* Tc3Ni on amorphous Al2O3: ML-DFT-r2SCAN (remark: a learned potential made the glass; this method failed a lab check) effective work function 4.31 eV
* Mo3Nb on amorphous Al2O3: ML-DFT-r2SCAN (remark: a learned potential made the glass; this method failed a lab check) effective work function 3.95 eV
* Rh3Cr on amorphous ZrO2 with 7 O/nm² between them: ML-DFT-r2SCAN (remark: a learned potential made the glass; this method failed a lab check) effective work function 5.45 eV
* amorphous Al2O3–CuHf interface: ML-DFT-r2SCAN (remark: a learned potential made the glass; this method failed a lab check) effective work function 3.73 eV
* amorphous SiO2–NbRu interface: ML-DFT-r2SCAN (remark: a learned potential made the glass; this method failed a lab check) effective work function 4.10 eV
* amorphous SiO2–crystalline Zr3Hf interface: ML-DFT-r2SCAN (remark: a learned potential made the glass; this method failed a lab check) effective work function 3.63 eV
* Tc3Au on amorphous SiO2: ML-DFT-r2SCAN (remark: a learned potential made the glass; this method failed a lab check) effective work function 4.38 eV
* amorphous HfO2–HfRe interface: ML-DFT-r2SCAN (remark: a learned potential made the glass; this method failed a lab check) effective work function 3.59 eV
* largely disordered Ta3Ca on amorphous Al2O3: ML-DFT-r2SCAN (remark: a learned potential made the glass; this method failed a lab check) effective work function 3.38 eV
* amorphous HfO2–HfMg interface: ML-DFT-r2SCAN (remark: a learned potential made the glass; this method failed a lab check) effective work function 3.33 eV
* CuZr on amorphous Al2O3: ML-DFT-r2SCAN (remark: a learned potential made the glass; this method failed a lab check) effective work function 3.73 eV
* amorphous Al2O3–Mg3Re interface: ML-DFT-r2SCAN (remark: a learned potential made the glass; this method failed a lab check) effective work function 3.35 eV
* crystalline RhW on amorphous HfO2: ML-DFT-r2SCAN (remark: a learned potential made the glass; this method failed a lab check) effective work function 4.34 eV
* amorphous HfSiO4–La3Ir interface: ML-DFT-r2SCAN (remark: a learned potential made the glass; this method failed a lab check) effective work function 3.70 eV
* Ta3Mo on amorphous Al2O3: ML-DFT-r2SCAN (remark: a learned potential made the glass; this method failed a lab check) effective work function 3.90 eV
* amorphous ZrO2–crystalline TaWC2 interface, with 7 O/nm² at the interface: ML-DFT-r2SCAN (remark: a learned potential made the glass; this method failed a lab check) effective work function 4.15 eV
* amorphous ZrO2–Ga3Co interface: ML-DFT-r2SCAN (remark: a learned potential made the glass; this method failed a lab check) effective work function 3.91 eV
* amorphous HfSiO4–AuPb interface: ML-DFT-r2SCAN (remark: a learned potential made the glass; this method failed a lab check) effective work function 4.24 eV
* crystalline AgCo on amorphous HfO2: ML-DFT-r2SCAN (remark: a learned potential made the glass; this method failed a lab check) effective work function 4.29 eV
* amorphous SiO2–InTi interface: ML-DFT-r2SCAN (remark: a learned potential made the glass; this method failed a lab check) effective work function 4.13 eV
* amorphous HfO2–GaLa interface, with 7 O/nm² at the interface: ML-DFT-r2SCAN (remark: a learned potential made the glass; this method failed a lab check) effective work function 3.45 eV
* MoNi on amorphous HfO2: ML-DFT-r2SCAN (remark: a learned potential made the glass; this method failed a lab check) effective work function 4.14 eV
* Rh3Lu on amorphous HfO2: ML-DFT-r2SCAN (remark: a learned potential made the glass; this method failed a lab check) effective work function 4.13 eV
* amorphous Al2O3–In3Y interface: ML-DFT-r2SCAN (remark: a learned potential made the glass; this method failed a lab check) effective work function 3.72 eV